Rough figures, taken from calculations and perturbed at random

Task: estimate the approximate HSE result for migration of the vanadium interstitial in rhombohedral LiTaO3 (doubly positive, unpaired electrons: 3).
Answer: migration barrier for 3D diffusion 2.34 eV

Q: What does approximate HSE give for a complex of C substituting for O and the O vacancy (CO–VO) in alpha-Al2O3 [R-3c]?
A: The charge-state transition level (+/0) referenced to the VBM is 4.05 eV.

Task: estimate the approximate HSE result for a complex of S substituting for P and Si substituting for In (SP–SiIn) in InP.
Answer: charge-state transition level (2+/+) under the CBM 0.19 eV

Task: estimate the approximate HSE result for Cl on O's site next to Mg on Ga's site in β-Ga2O3 [C2/m].
Answer: binding energy Eb for n-type limit, EF = Ec (energy cost of separating the pair) 0.57 eV

Q: What does approximate r²SCAN give for Sn migration by the vacancy mechanism in In2O3 [Ia-3] (bixbyite, on In's site, paired with a vacancy of In, charge -2)?
A: The migration barrier for 3D diffusion is 2.75 eV.

Task: estimate the approximate HSE result for Ga on Hf's site next to Si on Hf's site in HfZrO4 [Pc] (an ordered alloy) (remark: some electrons of Ga_Hf–Si_Hf(-3) may be the host's own; some electrons of Si_Hf(-2) may be the host's own).
Answer: binding energy Eb for (Ga_Hf-Si_Hf)^3- from Ga_Hf^- + Si_Hf^2- (energy cost of separating the pair) 0.23 eV

Task: estimate the approximate HSE result for a complex of Mg substituting for Al and Mg substituting for Al (MgAl–MgAl) in rhombohedral perovskite LaAlO3 (remark: the host may rearrange around Mg_Al–Mg_Al(0)).
Answer: binding energy Eb for (Mg_Al-Mg_Al)^0 from Mg_Al^0 + Mg_Al^0 (energy cost of separating the pair) 0.27 eV

Q: What does approximate HSE give for a hafnium–oxygen divacancy (VHf–VO) in hafnon (HfSiO4) (remark: the host may rearrange around v_Hf–v_O(+3); v_Hf–v_O(+3) may not be converged; the host may rearrange around v_Hf–v_O(+2))?
A: The charge-state transition level (3+/2+) referenced to the VBM is 0.76 eV.